Approximate values: calculated results with some random noise added.

The table lists the approximate r²SCAN transition level ε(+/2+) measured from the VBM for the Li-vacancy pair (Li(Ga)–V(O)) in beta-Ga2O3 as -0.1 eV.
When the vacancy-H pair (V(O)–H(i)) in sinoite (Si2N2O) (remark: the atom fills the vacancy) is treated with approximate HSE06, the transition level ε(-/+) measured from the VBM is about 3.65 eV.
The approximate HSE06 data give the transition level ε(-/0) measured from the VBM for the Si-vacancy pair (Si(Ga)–V(In)) in CuAu-I ordered InGaAs2 (an ordered alloy) (remark: Si_Ga–v_In(-1) can rearrange into a lower defect; Si_Ga–v_In can rearrange into a lower defect) as about 0.29 eV.
System: the B-Ni pair (B(Si)–Ni(i)) in diamond cubic Si; functional: approximate HSE06; transition level ε(-/0) measured from the VBM: about 1.05 eV.
Within approximate HSE06, the transition level ε(2-/-) measured from the VBM for the Li-Zn pair (Li(Al)–Zn(Al)) in wurtzite AlN comes to about 1.90 eV.
For In on Cd's site next to a vacancy of Te in zinc-blende CdTe (F-43m), approximate HSE06 gives the transition level ε(-/+) measured from the VBM as 1.15 eV.
Based on approximate r²SCAN, the transition level ε(-/0) measured from the VBM for the Mg-H pair (Mg(Si)–H(i)) in low quartz (SiO2) is estimated at 1.2 eV.
The approximate PBE0 value of the transition level ε(0/+) measured from the VBM for the Na-Ti pair (Na(Mg)–Ti(Mg)) in rock-salt MgO is 4.00 eV.
We consider the B-C pair (B(Si)–C(O)) in quartz (SiO2) (P3_221) (remark: B_Si–C_O(+3) may not be converged; the host may rearrange around B_Si–C_O(+3)), for which the approximate PBE0 transition level ε(+/3+) measured from the VBM is about 1.1 eV.
